Estimates from a network trained on simulations for known or invented materials (not calculations):

Task: estimate the ML-r²SCAN result for KGe$_6$ (space group Cmcm).
Answer: elastic stiffness constant C$_{12}$ 29 GPa

Q: What does ML-r²SCAN give for PdGa$_3$In$_2$V$_2$Ta$_2$ (space group P$\bar{3}$m1)?
A: The estimated electronic band gap E$_g$ with SOC included is 0.00 eV.